A fitted model's guesses for materials that may not exist (not simulated directly).

compound	space group	theory	result
tetragonal SrLa$_{2}$Te$_{4}$	I422, No. 97	ML-r2SCAN	high-frequency dielectric constant ε$_{∞}$ (r2SCAN) 8.4
cubic RbSrBO$_{3}$	P2$_{1}$3, No. 198	ML-r2SCAN	high-frequency dielectric constant ε$_{∞}$ (r2SCAN) 2.61
trigonal ScAl$_{13}$N$_{14}$	P3, No. 143	ML-r2SCAN	high-frequency dielectric constant ε$_{∞}$ (r2SCAN) 4.42
orthorhombic SrHgO$_{2}$	Pna2$_{1}$, No. 33	ML-r2SCAN	high-frequency dielectric constant ε$_{∞}$ 3.93
La8Cu3O16	P1	ML-HSE06	high-frequency dielectric constant ε$_{∞}$ 5.99
monoclinic Ca$_{7}$(CN$_{2}$)$_{3}$F$_{8}$	C2/m, No. 12	ML-r2SCAN	high-frequency dielectric constant ε$_{∞}$ 2.72
Sc2Cd2Sb2TeSe	R3m	ML-HSEsol	high-frequency dielectric constant ε$_{∞}$ 11.2
triclinic CaHfTi$_{2}$O$_{7}$	P-1, No. 2	ML-HSE06	high-frequency dielectric constant ε$_{∞}$ 4.55